Surrogate-model predictions

## hexagonal HfB2(10-11)/spinel ZnRh2O4(110)
ML-predicted r2SCAN+rVV10 results
remark: this method failed a lab check: work of separation
work of separation per unit area: 4.15 J m-2

## β-ZrMo2O8(001)/orthorhombic Ag2SO4(011)
ML-predicted r2SCAN+rVV10 results
work of separation per unit area: 0.67 J m-2

## orthorhombic ZrPtGe(100)/chalcopyrite MgGeP2(110)
ML-predicted r2SCAN+rVV10 results
remark: this method failed a lab check: work of separation
work of separation per unit area: 2.61 J m-2

## NaF(110) (rock salt type) covered by Sb(0001)
ML-predicted r2SCAN+rVV10 results
remark: this method failed a lab check: a work of adhesion's change between two substrates
interface separation energy: 0.2 J m-2

## I4/mcm CuAl2(101) on C2/m Ga4GeO8(20-1)
ML-predicted r2SCAN+rVV10 results
remark: this method failed a lab check: work of separation
work of separation per unit area: 1.01 J m-2

## I4/mmm Gd2BiO2(101) on Cmcm TiSi2(021)
ML-predicted r2SCAN+rVV10 results
work of separation per unit area: 1.5 J m-2

## orthorhombic FeAl3Si2(110)/CsCl-type TiRe(110)
ML-predicted r2SCAN+rVV10 results
work of separation per unit area: 4.33 J m-2

## I4/m Ga2Te5(101) on P-4m2 InGaSb2(100) [zincblende (110)]
ML-predicted r2SCAN+rVV10 results
work of separation per unit area: 0.52 J m-2

## Pbcn W2C(010) on Pbcn Mo2C(010)
ML-predicted r2SCAN+rVV10 results
work of separation per unit area: 7.56 J m-2

## NaCl-type GdSb(100)/orthorhombic IrSi(011)
ML-predicted r2SCAN+rVV10 results
work of separation per unit area: 2.09 J m-2

## tetragonal ScVO4(100)/tetragonal Pr2O2Te(101)
ML-predicted r2SCAN+rVV10 results
work of separation per unit area: 0.76 J m-2

## orthorhombic WP2(010)/monoclinic Ta2Te3(20-1)
ML-predicted r2SCAN+rVV10 results
work of separation per unit area: 0.31 J m-2

## body-centered cubic Na(111)/rhombohedral Ba3As2O8(0001)
ML-predicted r2SCAN+rVV10 results
remark: this method failed a lab check: work of separation
work of separation per unit area: 0.75 J m-2

## tetragonal CuInS2(110)/cubic Li2S(110)
ML-predicted r2SCAN+rVV10 results
work of separation per unit area: 1.16 J m-2

## FeB-type TiB(001)/tetragonal AgInSe2(103)
ML-predicted r2SCAN+rVV10 results
remark: this method failed a lab check: work of separation
work of separation per unit area: 2.48 J m-2

## C2/c Pd5B2(100) on Fm-3m KH(110)
ML-predicted r2SCAN+rVV10 results
remark: this method failed a lab check: work of separation
work of separation per unit area: 1.44 J m-2